| crystal | symmetry | theory | surface energy [J m⁻²] |
|---|---|---|---|
| NbCrIr$_6$(10$\bar{1}$0) surface | No. 187 | ML-r2SCAN | 2.94 |